Approximate values: calculated results with some random noise added.

Estimated binding energy (> 0 is attractive) for E$_F$ at the CBM for Si on As's site next to interstitial Li in zinc-blende GaAs (F-43m) (approximate DFT-HSE06): about 0.22 eV.
Going by approximate DFT-HSE06, the binding energy (> 0 is attractive) for Hf$_\text{Si}^{0}$ + N$_\text{O}^{+}$ ⇌ (Hf$_\text{Si}$-N$_\text{O}$)$^{+}$ for N$_\text{O}$-Hf$_\text{Si}$ in alpha-quartz silicon dioxide should be about 0.41 eV.
The entry for Va$_\text{Mg}$-N$_\text{O}$ in rock-salt magnesia (remark: N_O–v_Mg(+5) may not be converged; N_O–v_Mg can rearrange into a lower defect; N_O(+4) may not be converged) records the approximate PBE0 binding energy (> 0 is attractive) for N$_\text{O}^{4+}$ + Va$_\text{Mg}^{+}$ ⇌ (N$_\text{O}$-Va$_\text{Mg}$)$^{5+}$ as about 5.3 eV.
Modelling Si$_\text{Sc}$-N$_\text{O}$ in cubic scandium(III) oxide with approximate DFT-HSE06, one finds that the binding energy (> 0 is attractive) for N$_\text{O}^{0}$ + Si$_\text{Sc}^{+}$ ⇌ (N$_\text{O}$-Si$_\text{Sc}$)$^{+}$ is 0.94 eV.
The predicted binding energy (> 0 is attractive) for E$_F$ at the VBM for Sn$_\text{Ge}$-S$_\text{Ge}$ in diamond-cubic germanium, using approximate DFT-HSE06, is 0.1 eV.
System: Ga$_\text{As}$-C$_\text{As}$ in zinc-blende gallium(III) arsenide; functional: approximate DFT-HSE06; binding energy (> 0 is attractive) for C$_\text{As}^{-}$ + Ga$_\text{As}^{0}$ ⇌ (C$_\text{As}$-Ga$_\text{As}$)$^{-}$: about 0.63 eV.
Using approximate DFT-r2SCAN, we find that the binding energy (> 0 is attractive) for C$_\text{O}^{0}$ + H$_\text{i}^{+}$ ⇌ (C$_\text{O}$-H$_\text{i}$)$^{+}$ for H$_\text{i}$-C$_\text{O}$ in beta-gallia is 0.13 eV.
